Estimates, from a fitted model

Columns: ML-estimated longitudinal sound speed [km/s]; ML-estimated highest phonon frequency [cm^-1]; ML-estimated volume per atom [Å³]
F 2.49, 1108, 15.15
Ga1.96Al0.04O3 7.0, 772, 10.42
ScTaS4 4.09, 395, 21.1
Rb<sub>2</sub>Co<sub>5</sub>Cl<sub>15</sub> 3.11, 339, 24.7
PtI<sub>6</sub>Ag<sub>4</sub> 2.19, 178, 31.5
Ce<sub>0.8</sub>Sm<sub>0.2</sub> 2.47, 162, 33.5
SrPtO3 5.1, 640, 12.44
Sb<sub>2</sub>Se<sub>2</sub>O<sub>9</sub> 4.01, 891, 14.28
GaO2Tl 3.74, 687, 15.92
Cu<sub>0.99</sub>Co<sub>0.01</sub>MnSb 4.14, 207, 19.03
Rb<sub>0.72</sub>Cs<sub>0.28</sub>Br 2.51, 95.8, 41.3
Mg3Al2Ge3O12 7.9, 913, 9.87
TiPdSb 4.64, 241, 18.35
Sr<sub>4</sub>In<sub>4</sub>Co<sub>2</sub>O<sub>13</sub> 5.7, 674, 13.39
SrBe2Sb2 4.49, 468, 23.3